Values estimated by a neural network for materials that may not exist:

We ran ML-r²SCAN with HSE06 band edges on the Au3Zn/Ge (110) contact (remark: this method failed a lab check) and found that its Schottky barrier height for electrons is 0.67 eV.
When the (10-1) facet of monoclinic Ba2Fe2O7Si in No. 4 is calculated with ML-r²SCAN+U, the E_vac − E_VBM is 4.92 eV.